Rough figures, taken from calculations and perturbed at random.

Method: approximate r²SCAN; property: grain boundary segregation energy for the lowest-energy site; structure: B in Al at 600 K; value: about -1.02 eV.
The value we adopt for the approximate r²SCAN grain boundary segregation energy for the lowest-energy site of Ir alloyed with Ag (T = 850 K) is about -1.1 eV.
Applied to W alloyed with Bi (T = 600 K), approximate r²SCAN gives the grain boundary segregation energy for the lowest-energy site as -3.1 eV.
Turning to Rh alloyed with Bi (T = 450 K), the approximate r²SCAN grain boundary segregation energy for the lowest-energy site amounts to about -1.15 eV.
Note that the approximate r²SCAN grain boundary segregation energy for the lowest-energy site for Cu alloyed with Ru (T = 600 K) is -0.3 eV.
For Ta alloyed with Ru (T = 700 K), approximate r²SCAN gives the grain boundary segregation energy for the lowest-energy site as about 0.1 eV.
Q: What is the approximate r²SCAN grain boundary segregation energy for the lowest-energy site for Na in Ta at 500 K? A: -1.0 eV.
